Machine-learning estimates for known or invented materials (not calculations).

When bilayer AcAgP2Se6 is calculated with ML-r2SCAN+rVV10 (remark: this method failed a lab check), the work of adhesion (Wad) is 0.264 J m⁻².

We ran ML-BEEF-vdW, on RPBE's structures on Sn3Te8(10-14) (R-3, #148) and found that its O adsorption energy (BEEF-vdW) is 1.25 eV.

When CsZnNpS3 (Cmcm, #63) (300 K) is calculated with ML-r2SCAN+rVV10, the kL (no isotope scattering) is 2.16 W m⁻¹ K⁻¹.

When Nb6C5 on GaN(10-10) is calculated with ML-r2SCAN with HSE06 band edges (remark: this method failed a lab check), the n-type Schottky barrier height is 0.71 eV.

We ran ML-RPBE on Pd4Ru5(301) (I4/mmm, #139) and found that its RPBE adsorption energy of OOH is 3.38 eV.

We ran ML-r2SCAN+rVV10 on C4H16N10O6Te (P-1) and found that its effective mass of holes is 9.1 mₑ.

We ran ML-r2SCAN+rVV10 on the NaCl(100) [Fm-3m]/Bi3Se4(0001) [R-3m] interface, coincidence cell 2 (remark: this method failed a lab check) and found that its ideal work of separation (W_sep) is 0.21 J m⁻².

We ran ML-r2SCAN+rVV10 on HfTi3Sb3P9 (P-1, #2) and found that its bulk modulus is 78 GPa.